# Values estimated by a neural network for materials that may not exist (not calculations)

Within ML-r2SCAN meta-GGA, orthorhombic Mg₆InGaSn₄ (space group #65) is found to have a compressional wave velocity of 3.75 km s⁻¹.